| crystal | symmetry | system | theory | cutoff frequency for 90% of the phonon heat transport [cm⁻¹] |
|---|---|---|---|---|
| CdAlSbS | R3m | at 300 kelvin | ML-r2SCAN+rVV10 | 87 |